Machine-learning estimates, not calculations

When a defect pair of cobalt in an interstitial position and hydrogen in an interstitial position (Co_{i}–H_{i}) in ferroelectric orthorhombic HfO2 is calculated with surrogate HSE06 hybrid DFT, the binding energy (> 0 is attractive) for (Co_{i}–H_{i})⁴⁺ from Co_{i}³⁺ + H_{i}⁺ is -0.36 eV.

We ran estimated HSE06 hybrid DFT on a defect pair of a magnesium dopant on a carbon site and a vanadium dopant on a silicon site in 4H-SiC [P63mc, no. 186] (remark: shallow levels aren't counted) and found that its charge-state transition level (3+/2+) referenced to the VBM is 0.06 eV.